Learned estimates of DFT results for materials that may not exist.

Within ML-r2SCAN+rVV10, a bilayer of NbOsSe4 (remark: this method failed a lab check) is found to have a work of separation of 0.366 J/m².
Within an ML model of a dielectric-dependent hybrid + SOC, the β-Al1.5Ga0.5O3/β-AlGaO3 heterojunction on a (010) β-Al0.5Ga1.5O3 substrate (remark: this method failed a lab check) is found to have a hole barrier from the first layer into the second of -0.13 eV.
Within ML-r2SCAN+rVV10, the (10-11) face of Ni-Hg compound Ni2Hg (space group P-3m1) is found to have a work function of 4.50 eV.
Within ML-r2SCAN with HSE06 band edges, interstitial Sb (Sb_i) in SbSe(AsSe4) (space group P212121) (under the most favorable growth conditions for the defect) (remark: further charges may be stable) is found to have a formation energy with Fermi level in mid gap of 1.44 eV.
Within ML-r2SCAN, cesium rhodium neptunium selenide (Cs2Rh2NpSe6) (space group P21/c) is found to have an electron effective mass of 1.57 electron masses.
The (130) face of Ca-Mg-Ga compound CaMg2Ga (space group Cmcm) was studied in ML-r2SCAN, where its work function equals 3.45 eV.
ordered Mg0.25Zn0.75S (space group P-43m) was studied in ML-r2SCAN and r2SCAN+rVV10, where its electronic permittivity equals 4.96.
Within ML-r2SCAN with HSE06's shift, amorphous Ga22Te58Se20 (remark: a learned potential made the glass; this method failed a lab check) is found to have an estimated Tauc gap of 0.72 eV.
Within ML-HSE06, As2ZnSeS (space group P21/c) is found to have an estimated band gap of 1.80 eV.
Within ML-r2SCAN, BaY4Ni3As4Pd9 (space group I-4m2) is found to have a bulk modulus of 115 GPa.
Within ML-r2SCAN+rVV10 with HSE06 band edges, Nb (110)/α-In2Se3 monolayer (octahedral In down) (remark: this method failed a lab check) is found to have an electron barrier of 0.37 eV.
amorphous 46.3B2O3–37.4SnO2–8.9Al2O3–7.3Y2O3 (mol%) was studied in ML-r2SCAN with HSE06's shift (remark: a learned potential made the glass; this method failed a lab check), where its estimated Tauc gap equals 4.61 eV.